Sn₈Co [R3̄] | ML-GGA-PBEsol | resistivity at 300 K: 34.2 μΩ cm